Predictions of a model fitted to DFT for possibly hypothetical materials (not calculations).

Q: What does ML-r2SCAN+rVV10 give for Ni(001)/CrB-type VB(101) (remark: this method failed a lab check)?
A: The work of separation is 4.80 J/m².

Task: estimate the ML-r2SCAN+rVV10 result for monoclinic Pb3Li2I8 [#12].
Answer: estimated E_g 2.90 eV

Task: estimate the ML-r2SCAN+D3 result for amorphous Te0.42Ge0.33Ga0.25 (remark: a learned potential made the glass).
Answer: formation energy -0.11 eV/atom

Task: estimate the ML-HSE result for triclinic C14H6Tb2K2Se18 [#2] (remark: 4f levels left out).
Answer: estimated E_g 0.84 eV

Task: estimate the ML-r²SCAN result for a RuB2/ZnTe(001) Schottky contact.
Answer: interfacial energy γ 1.65 J/m²

Q: What does ML-r2SCAN with hybrid band edges give for a-Ta0.8La0.2O2.3 on GaN (remark: a learned potential made the glass; this method failed a lab check)?
A: The CBO (insulator relative to the semiconductor) is 1.47 eV.

Q: What does ML-r2SCAN with HSE06 band edges give for a Ti2N/Si(110) Schottky contact, with segregated H (remark: this method failed a lab check)?
A: The Schottky barrier height for electrons is 0.40 eV.

Task: estimate the ML-r²SCAN result for monoclinic Zr3N2(20-3) [#8].
Answer: E_vac − E_F 3.18 eV

Q: What does ML-r²SCAN give for Sr4Mg3MnTe8 [Cmc21]?
A: The optical dielectric constant calculated with r2SCAN is 5.87.

Q: What does ML-r²SCAN give for monoclinic RuSn7O16(11-1) [#5]?
A: The valence band maximum below the vacuum level is 6.39 eV.

Q: What does ML-r²SCAN give for rhombohedral TaSb7Te14Pb8S2 [#166]?
A: The electronic dielectric constant is 26.1.

Task: estimate the ML-r²SCAN result for orthorhombic TaIn2O5(112) [#71].
Answer: E_vac − E_F 4.39 eV

Q: What does ML-HSE give for trigonal ordered Hg0.5Zn0.5S(11-20) [#156] (from the bulk band edges)?
A: The valence band maximum below the vacuum level is 6.13 eV.

Q: What does ML-r2SCAN+rVV10 give for amorphous In0.74Al0.19Zn0.07O1.47 (remark: a learned potential made the glass)?
A: The mass density is 6.22 g/cm³.

Task: estimate the ML-r²SCAN result for orthorhombic Al2FeGa [#66].
Answer: bulk modulus K 111 GPa

Q: What does ML-r²SCAN give for monoclinic Mo5Zn4CuBa10O30 [#12]?
A: The E_f is -2.55 eV/atom.

Task: estimate the ML-r2SCAN with HSE06 band edges result for Li on Mg's site in Mg3BN3 [P4/mmm] (in the growth that favours it most) (remark: further charges may be stable).
Answer: ΔH_f (E_F = E_VBM + E_g/2) 0.40 eV

Q: What does ML-r²SCAN give for monoclinic Sr2Si5As6O27 [#9]?
A: The optical dielectric constant calculated with r2SCAN is 2.84.

Task: estimate the ML-r2SCAN with HSE06's shift result for amorphous silicon aluminum strontium oxynitride (Al/(Si+Al+Sr) = 0.16, Sr/(Si+Al+Sr) = 0.13, N/(N+O) = 0.23) (remark: a learned potential made the glass; this method failed a lab check).
Answer: estimated E_g (Tauc) 5.63 eV

Q: What does an ML model of the study of adsorption in HSE06 (starting from r2SCAN's structures) give for cubic YNi2O4(310) [#227]?
A: The E_ad of N using HSE06 is 1.11 eV.

Q: What does ML-r²SCAN give for the (103) surface of La9Tb6Al2Bi2Pd10 [Cmcm]?
A: The γ_surf is 1.01 J/m².

Task: estimate the ML-LDA result for RuPdPt6 [P4/mmm].
Answer: bulk modulus K 295 GPa

Q: What does ML-HSE give for O_P in hexagonal ordered Sr0.5Ca0.5P [#189] (remark: further charges may be stable)?
A: The donor level (+/0) above E_v is 0.15 eV.

Task: estimate the ML-r2SCAN+rVV10 result for cubic Cr4AlCuS8(110) [#216].
Answer: valence band maximum below the vacuum level 5.60 eV